Approximate values from a learned model for real and hypothetical materials (not calculations)

ordered LiTa₀.₈₇₅Nb₀.₁₂₅N₂ in Cm, monoclinic, at 300 kelvin | ML-r2SCAN | lattice thermal conductivity: 6.8 W m⁻¹ K⁻¹
BiTi₃S₈ in C2/m, monoclinic | ML-r²SCAN+rVV10 | reflectivity at 650 nm: 40.6 %
ZrAuIn in P-62m | ML-r2SCAN | minimum reflectance of the dip: 49.2 %
ZnInGaTeS₃ in P1, triclinic | ML-r²SCAN+rVV10 and r²SCAN | longitudinal piezoelectric e constant maximised over direction: 0.31 C m⁻²
PdSi2 in Pbca | ML-r²SCAN+rVV10 | Young's modulus of elasticity: 140 GPa
Sn2(PO4)2(SO4) in Cc | ML-HSE06 | estimated band-gap energy (incl. SOC): 5.34 eV
amorphous 52SiO₂-35ZrO₂-13Y₂O₃ (mol%) | ML-r²SCAN with HSE06's shift (remark: a learned potential made the glass; this method failed a lab check) | optical constant n at 633 nm: 1.824
CaPtZn₃ in Pnma, orthorhombic | ML-r2SCAN | real part ε1 of the complex permittivity for 633 nm light: -13.4
Zr₂CoGa₈ in P4/mmm, tetragonal | ML-r2SCAN | imaginary part of the interband dielectric function at 3 eV: 19.9
ScPd4Zn5 in P4/mmm | ML-r2SCAN | maximum Drude plasma frequency: 5.46 eV
CsY₆Cr₃Ga₉Ag₂Ge₆ in P6̄2m, hexagonal | ML-r2SCAN | resistivity scaling figure of merit ρλ for the best axis: 29.5 ×10⁻¹⁶ Ω m²
CaPd(YO₃)₂ in Pm, monoclinic | ML-r2SCAN | energy of zero-point lattice vibrations: 62.4 meV/atom